According to ML-r2SCAN, Zr2NiOsSb2 (space group P-4m2) has a valence-band hole effective mass of 0.76 m_0. At the ML-r²SCAN+rVV10 level, W(110) on Si-ended W5Si3(110) (W5Si3 structure) (remark: this method failed a lab check) shows an interfacial work of separation of 4.49 J/m². At the ML-r2SCAN level, a-SiO2/a-HfO2 (Ga oxide layer, 3.6×10¹⁴ cations cm⁻²) (remark: a learned potential made the glass; this method failed a lab check; the HfO2 is largely crystalline) shows a Vth shift of 0.134 V. According to ML-r²SCAN+rVV10, the (130) surface of SrLaAuTe3 (space group Cmcm) (from the bulk band edges) has a VBM depth below vacuum of 4.34 eV.